Machine-learned estimates follow: all values approximate what the named method would give, and none is a calculation or measurement. Some random noise has been added.

ML-predicted r2SCAN+rVV10 | AgMg(110) in contact with MoB2(10-14) across an interface containing 2.1e14 N atoms per square centimetre (remark: this method has passed no lab check, and failed one on pairs that react) | relaxed work of adhesion | about 2.33 J/m²
The ML-predicted hybrid DFT (HSE06) prediction for the binding energy (neutral pair from neutral constituents, > 0 is attractive) of interstitial Pt next to interstitial Zr in zinc-blende SiGe (F-43m, an ordered alloy) is 0.98 eV.
[ML-predicted hybrid DFT (HSE06)] The binding energy (neutral defects, positive if bound) for interstitial C next to interstitial Zn in diamond-cubic Ge (Fd-3m) is about 1.41 eV.
Q: What is the ML-predicted hybrid DFT (HSE06) binding energy Eb for neutral defects (positive means attraction) for Si on In's site next to interstitial C in CuAu-I ordered InGaAs2 (P-4m2, an ordered alloy)? A: 0.9 eV.
The ML-predicted hybrid DFT (HSE06) total complex binding energy (summed formation energies of the neutral constituents minus that of the neutral cluster) for the vacancy-centred MgS2V cluster in diamond cubic Si (Fd-3m) is 7.7 eV.
The entry for the Sn(100)/Ga-terminated Ti2GaC(0001) interface with S at an areal density of 10.3 nm^-2 (remark: not checked against measurements) records the ML-predicted DFT (r2SCAN) relaxed separation work (lower of the values for leaving the impurity on the film or on the substrate) as 0.6 J/m².
For a defect pair of a substitutional H atom and a substitutional Sc atom in Si-I, the Eb for neutral defects (positive if bound) expected from ML-predicted hybrid DFT (HSE06) is about 2.9 eV.
With ML-predicted hybrid DFT (HSE06), the binding energy (positive if they attract) (between neutral defects) for a Mg–Bi defect pair (MgSc–BiO) in cubic Sc2O3 (Ia-3, cubic) is about 1.5 eV.
ML-predicted hybrid DFT (HSE06) predicts the binding energy of the complex (neutral pair from neutral constituents, positive = bound) for N_O-Ag_i in hexagonal La2O3 (P-3m1) to be 3.80 eV.
Here the incremental interstitial binding energy for one Mn atom in an interstitial position bound to a vacant site bordered by one Sb in substitutional positions in diamond-cubic Ge (Fd-3m) (remark: all defects neutral) is given by ML-predicted hybrid DFT (HSE06) as about 3.55 eV.
Based on ML-predicted hybrid DFT (HSE06), the binding energy (positive if they attract) (between neutral defects) for a Br atom occupying a Si lattice site paired with a Ni atom occupying a Ge lattice site (Br_{Si}–Ni_{Ge}) in zinc-blende SiGe (an ordered alloy) is estimated at 1.7 eV.
The ML-predicted r2SCAN+rVV10 functional places the work of separation (relaxed separated slabs minus the joined interface, per unit area, with the impurity on its preferred side) for a layer of Os(0001) on a substrate of Ta2C(01-12) with 5.5 N atoms per square nanometre sandwiched between them (remark: this method has passed no lab check, and failed one on pairs that react) at 2.9 J/m².
